A fitted model's guesses for materials that may not exist

According to ML-r2SCAN, orthorhombic InCu₂Zn₆ (Fmmm) has a resistivity times mean free path along best axis of 9.0 ×10⁻¹⁶ Ω m².
At the ML-r2SCAN level, VMnRhIr (I-4m2) shows a resistivity times mean free path along best axis of 8.9 ×10⁻¹⁶ Ω m².
According to ML-r2SCAN, Pd5Cu4Au4 (I4/m) has a resistivity times mean free path along best axis of 12.3 ×10⁻¹⁶ Ω m².
At the ML-r2SCAN level, tetragonal BaPt₂ZnGa (I-4m2) shows a resistivity times mean free path along best axis of 12.0 ×10⁻¹⁶ Ω m².
According to ML-r2SCAN, monoclinic Sc₃HfN₄ (C2/m) has a resistivity times mean free path along best axis of 16.4 ×10⁻¹⁶ Ω m².
At the ML-r2SCAN level, tetragonal LaRhGe (P4/nmm) shows a resistivity times mean free path along best axis of 28.0 ×10⁻¹⁶ Ω m².
At the ML-r2SCAN level, orthorhombic CuZr₆N₄ (Cmcm) shows a resistivity times mean free path along best axis of 16.3 ×10⁻¹⁶ Ω m².
According to ML-r2SCAN, orthorhombic La₃Au₅ (Fdd2) has a resistivity times mean free path along best axis of 23.6 ×10⁻¹⁶ Ω m².
According to ML-r2SCAN, monoclinic Fe₄Ni₁₈SbAu (C2/m) has a resistivity times mean free path along best axis of 10.0 ×10⁻¹⁶ Ω m².
At the ML-r2SCAN level, tetragonal SrCa₂Te₉ (P4/mmm) shows a resistivity times mean free path along best axis of 13.2 ×10⁻¹⁶ Ω m².
According to ML-r2SCAN, tetragonal MgNb₂Pd₂ (P4/mbm) has a resistivity times mean free path along best axis of 11.3 ×10⁻¹⁶ Ω m².
At the ML-r2SCAN level, tetragonal Y₂Ag₃Al₄Nd (P-4m2) shows a resistivity times mean free path along best axis of 13.7 ×10⁻¹⁶ Ω m².
According to ML-r2SCAN, BaMg3Ti15CuPd9 (P4/mmm) has a resistivity times mean free path along best axis of 14.4 ×10⁻¹⁶ Ω m².
At the ML-r2SCAN level, CaAu8In4 (I4/mmm) shows a resistivity times mean free path along best axis of 13.4 ×10⁻¹⁶ Ω m².
According to ML-r2SCAN, tetragonal Ca₇MnAl₁₄Zn₃Pd₁₄ (I4/mmm) has a resistivity times mean free path along best axis of 13.4 ×10⁻¹⁶ Ω m².
According to ML-r2SCAN, tetragonal LaMg₅Rh₄ (P4/mmm) has a resistivity times mean free path along best axis of 12.6 ×10⁻¹⁶ Ω m².
At the ML-r2SCAN level, Hf4C2SbTe (P-6m2) shows a resistivity times mean free path along best axis of 14.0 ×10⁻¹⁶ Ω m².
At the ML-r2SCAN level, tetragonal Sr₃Y₂Ga₁₀Sn₁₂Au₂₀ (P4/mmm) shows a resistivity times mean free path along best axis of 13.3 ×10⁻¹⁶ Ω m².
At the ML-r2SCAN level, orthorhombic Ni₄Sb₃Te (Pmm2) shows a resistivity times mean free path along best axis of 9.6 ×10⁻¹⁶ Ω m².
According to ML-r2SCAN, trigonal TaFe₃Si₂ (P-3m1) has a resistivity times mean free path along best axis of 34.6 ×10⁻¹⁶ Ω m².
At the ML-r2SCAN level, NbAg5Ru6 (C2/m) shows a resistivity times mean free path along best axis of 9.4 ×10⁻¹⁶ Ω m².
According to ML-r2SCAN, CaRh3Si7 (R-3c) has a resistivity times mean free path along best axis of 27.5 ×10⁻¹⁶ Ω m².
According to ML-r2SCAN, tetragonal La₂Os₄CuAl₃ (P-4m2) has a resistivity times mean free path along best axis of 15.5 ×10⁻¹⁶ Ω m².
According to ML-r2SCAN, rhombohedral CrPa₂O₇ (R-3m) has a resistivity times mean free path along best axis of 130 ×10⁻¹⁶ Ω m².